Surrogate-model predictions

| Crystal | Theory | Remark | Work of separation W_sep [J m-2] |
|---|---|---|---|
| Fm-3m LaSb(100) on Pnnm FeSe2(001) | ML-estimated r²SCAN+rVV10 | this method failed a lab check: work of separation | 1.11 |
| hexagonal TiB2(0001) grown on rhombohedral B6As(01-12) | ML-estimated r²SCAN+rVV10 | this method failed a lab check: work of separation | 5.24 |
| Fm-3m Cs2SnCl6(100) on P-1 HfZrO4(001) [baddeleyite (001)] | ML-estimated r²SCAN+rVV10 | - | 0.33 |
| Sr(001) bonded to Pd2Si(10−11) | ML-estimated r²SCAN+rVV10 | this method has passed no lab check, and failed one on pairs that react | 2.04 |
| cubic Bi12GeO20(110) grown on orthorhombic YAlO3(100) | ML-estimated r²SCAN+rVV10 | - | 1.38 |
| Sn(100) bonded to B-terminated NbB2(0001) | ML-estimated r²SCAN+rVV10 | this method has passed no lab check, and failed one on pairs that react | 1.63 |
| cubic NbRh3(110) grown on tetragonal ZnGa2Se4(100) | ML-estimated r²SCAN+rVV10 | this method failed a lab check: work of separation | 1.88 |
| tetragonal Fe2B(101) grown on monoclinic LaNbO4(110) | ML-estimated r²SCAN+rVV10 | this method failed a lab check: work of separation | 1.07 |
| hexagonal Hf(0001) grown on cubic SrCl2(110) | ML-estimated r²SCAN+rVV10 | this method failed a lab check: work of separation | 0.76 |
| cubic Pt(100) grown on cubic ScRh3(110) | ML-estimated r²SCAN+rVV10 | - | 4.74 |
| tetragonal CoGa3(001) grown on tetragonal SnF4(001) | ML-estimated r²SCAN+rVV10 | this method failed a lab check: work of separation | 0.69 |
| Fm-3m Co2MnAl(110) on Pm-3m BaSnO3(100) | ML-estimated r²SCAN+rVV10 | this method failed a lab check: work of separation | 2.51 |